# Learned estimates of DFT results for possibly hypothetical materials (not calculations)

PbSn<sub>2</sub>O<sub>6</sub> [P4<sub>2</sub>/mmc, No. 131] was studied in ML-G0W0 with spin-orbit coupling, where its estimated band gap equals 1.83 eV.
Within ML-GW (G0W0 from r²SCAN), CoNb<sub>2</sub>O<sub>6</sub> [Cmmm, No. 65] is found to have an estimated band gap of 1.82 eV.